Predictions of a model fitted to DFT for possibly hypothetical materials:

ML-r2SCAN with HSE06's shift run on a-Si0.8Zr0.2O1.505N0.33 (remark: a learned potential made the glass; this method failed a lab check) finished: estimated optical band gap (Tauc) = 4.56 eV
ML-r2SCAN+rVV10 with HSE06 band edges run on GaSbS (C2/m), S vacancy, in the growth that favours it most (remark: further charges may be stable) finished: formation energy with the Fermi level at midgap = 1.40 eV
ML-r2SCAN run on amorphous Fe53In47 oxynitride with 49% N (remark: a learned potential made the glass) finished: low-frequency dielectric constant = 19.1
ML-r2SCAN+rVV10 run on Y12In3Ge6Te3S4 (P6_3/mmc) finished: formation energy from the elements = -1.44 eV atom⁻¹
ML-HSE06 + SOC run on Ga0.5625Al0.4375As/In0.3125Ga0.6875As0.5Sb0.5 grown on InP(001) (remark: this method failed a lab check) finished: CBM of In0.3125Ga0.6875As0.5Sb0.5 relative to Al0.4375Ga0.5625As = -0.30 eV
ML-r2SCAN run on Li2VTeO6 (Pnn2) finished: hole effective mass mh* = 12.5 mₑ
ML-r2SCAN+rVV10 with HSE06 band edges run on Rh(111) on LaOBr(001) (matlockite structure) finished: n-SBH = 1.69 eV
ML-r2SCAN+rVV10 run on Si31MoAsTe7Se24 (Cm) finished: formation energy from the elements = -0.13 eV atom⁻¹
ML-HSE06 run on LuAl3O6 (P2_12_12_1) finished: estimated Eg = 6.94 eV
ML-HSE06 run on LiAlSi2O6·H2O (P1), (011) surface, from the bulk band edges finished: ionization potential (IP) = 8.96 eV
ML-r2SCAN+U run on Rb2Na2Mn3O8 (P1) finished: bulk modulus K = 46.5 GPa
ML-r2SCAN run on lanthanum in aluminum at 750 K finished: free energy change per solute atom on segregation from the bulk to grain boundaries = -1.79 eV